Surrogate-model predictions

With estimated r²SCAN+rVV10, we obtain for hexagonal V2AlC (0001) on top of orthorhombic IrSi (101) a work of separation of 4.9 J/m². With estimated r²SCAN+rVV10, we obtain for cubic TbTe (100) on top of cubic Co (100) a work of separation of 2.1 J/m². Calculations on P63/mmc C(0001) on R-3m KHoS2(10-14) with estimated r²SCAN+rVV10 (remark: this method failed a lab check: work of separation) yield a work of separation of 0.2 J/m². With estimated r²SCAN+rVV10, we obtain for the Cd (0001)/Hf-terminated SrHfO3 (101) interface (remark: this method failed a lab check: a work of adhesion's change between two substrates) a work of separation of 0.7 J/m². Calculations on cubic Pd3Sn (100) on top of monoclinic Co2Al9 (001) with estimated r²SCAN+rVV10 yield a work of separation of 4.4 J/m². With estimated r²SCAN+rVV10, we obtain for hexagonal YSi2 (10-11) on top of cubic NbC (100) a work of separation of 1.4 J/m². With estimated r²SCAN+rVV10, we obtain for P-3m1 TiTe2(0001) on Cmcm KCuO2(010) (remark: this method failed a lab check: work of separation) a work of separation of 0.2 J/m². Calculations on rhombohedral As (0001) on top of monoclinic BiO2 (111) with estimated r²SCAN+rVV10 (remark: this method failed a lab check: work of separation) yield a work of separation of 1.6 J/m². With estimated r²SCAN+rVV10, we obtain for tetragonal Hf2Ge (101) on top of tetragonal CaO2 (001) (remark: this method failed a lab check: work of separation) a work of separation of 8.2 J/m². Calculations on cubic Nb3Te (100) on top of rhombohedral PdCoO2 (0001) with estimated r²SCAN+rVV10 yield a work of separation of 4.8 J/m². Calculations on Fm-3m K2Se(111) on P-3c1 Mg4Ta2O9(0001) with estimated r²SCAN+rVV10 yield a work of separation of 1.4 J/m². With estimated r²SCAN+rVV10, we obtain for hexagonal NiAs (10-10) on top of tetragonal Fe2B (001) a work of separation of 2.9 J/m².